Q: What does ML-r2SCAN meta-GGA give for Si–Y–Sc–O–N glass (32.5 at.% Si, 3.1 at.% Y, 2.7 at.% Sc, 38.3 at.% O and 23.5 at.% N) (remark: a learned potential made the glass)?
A: The estimated gap with tail states is 3.30 eV.

Task: estimate the ML-DD-RSH-CAM result for a Pd-for-F substitution (Pd_F) in RaSb₂F₁₂ [C2] (remark: further charges may be stable).
Answer: transition level above valence band (0/-1) 9.14 eV

Q: What does an ML model of a dielectric-dependent hybrid + spin-orbit coupling give for β-Al0.75In0.25GaO3/β-Al1.25In0.25Ga0.5O3 on β-Ga2O3(−201) (remark: this method failed a lab check)?
A: The electron barrier from the first layer into the second is 0.26 eV.

Task: estimate the ML-r2SCAN meta-GGA result for Au in Ti at 650 K.
Answer: free energy of segregation to grain boundaries -0.34 eV